Surrogate-model predictions

Crystal; Case; Method; Result
OZn; (Y(Zn)–Y(Zn)) defect complex; surrogate HSE; binding energy E_b (energy released on pairing) for neutral defects -0.44 eV
monoclinic HfO2; (B(Hf)–Ba(Hf)) defect complex; surrogate HSE; binding energy E_b (energy released on pairing) for (B(Hf)-Ba(Hf))^3- from B(Hf)^- + Ba(Hf)^2- 0.98 eV
GaN; (Li(Ga)–Y(Ga)) defect complex; ML-predicted HSE; binding energy E_b (energy released on pairing) for E_F = E_v + E_g/2 0.16 eV
theta-Al2O3; (Lu(Al)–Na(Al)) defect complex; estimated HSE; binding energy E_b (energy released on pairing) for neutral defects 0.33 eV